Rough figures, taken from calculations and perturbed at random

Within approximate HSE06, the C-on-Si substitution directly beside the F_i defect in 4H-SiC (remark: the host may rearrange around C_Si–F_i(+1); C_Si–F_i can rearrange into a lower defect) is found to have a transition level below conduction band (+1/-1) of 1.97 eV.
Within approximate r2SCAN, iron migration by the interstitial mechanism in HfSiO4 in I41/amd (zircon-type, charge +3, unpaired electrons: 5) is found to have a long-range migration barrier (along [0 0 1]) of 0.18 eV.
The C-on-O substitution next to Nb occupying one Hf site in baddeleyite-type HfO2 was studied in approximate HSE06, where its energy released by the reaction C_O(+1) + Nb_Hf(+1) → C_O–Nb_Hf(+2) equals 0.67 eV.
A single Sn atom replacing Ga and Mg on the Ga sublattice on neighbouring sites in wurtzite GaN was studied in approximate HSE06, where its binding energy for all-neutral constituents equals 3.63 eV.
The N_O-S_O complex in α-quartz SiO2 was studied in approximate HSE06, where its transition level above valence band (+1/0) equals 2.73 eV.
The Si_Al-V_Al complex in wurtzite AlN was studied in approximate HSE06, where its 0/-1 thermodynamic level (from VBM) equals 1.53 eV.
Within approximate HSE06, a B atom occupying a Si site paired with a Na atom at an interstitial site in silicon is found to have a binding energy (positive if they attract) (B_Si(-1) + Na_i(+1) → B_Si–Na_i(0)) of 0.1 eV.
Within approximate HSE06, a complex of a single Al atom replacing Hf and a single Ta atom replacing Hf at nearest-neighbour separation in Hf0.5Zr0.5O2 in hafnia's polar orthorhombic form, with Hf and Zr in alternate (001) planes (remark: the host may rearrange around Al_Hf–Ta_Hf(+2)) is found to have a transition level for +2/+1 relative to the VBM of 0.63 eV.
Within approximate HSE06, the O vacancy paired with the O vacancy in monoclinic ZrO2 is found to have a location of ε(+4/+3) above the valence band edge of 3.69 eV.
Within approximate HSE06, the 1NN complex of the Sn_Ga substitutional defect with C on the O sublattice in β-Ga2O3 is found to have a ε(+1/-1) − E_V of 2.76 eV.
Ca migration by the interstitial mechanism in C in Fd-3m (diamond-cubic, charge +2, unpaired electrons: 2) was studied in approximate r2SCAN (remark: In r2SCAN a form with the displaced host atom further from the guest, or the host further rearranged, lies up to 0.6 eV below the lowest compact form; If the spin changes on the way, to 0 unpaired electrons, the barrier in r2SCAN could be as low as 2.29 eV, or lower if opposite spins part; If the spin changes on the way, to 0 unpaired electrons, the barrier in HSE06 could be as low as 2.50 eV, or lower if opposite spins part), where its rate-limiting migration barrier (in all three dimensions) equals 2.15 eV.
Within approximate HSE06, the 1NN complex of Zn at a site normally held by Al with Zr occupying one Al site in α-Al2O3 is found to have a fixed-charge binding energy (q = +1) of 0.6 eV.
Within approximate HSE06, B in interstitial configuration, q = +3 in LaAlO3 in R-3c (rhombohedral) is found to have a migration barrier (within the (0 0 1) plane) of 1.18 eV.
Within approximate HSE06, the 1NN complex of one P atom in place of a host Ge atom with Al substituting for Ge in alpha-quartz GeO2 in P3121 is found to have a E(+1/0) − E_VBM of 0.62 eV.
A complex of a boron atom occupying a beryllium site and the oxygen vacancy in bromellite (BeO) was studied in approximate HSE06 (remark: B_Be–v_O can rearrange into a lower defect), where its binding energy (positive if they attract) (B_Be(+1) + v_O(+2) → B_Be–v_O(+3)) equals -0.95 eV.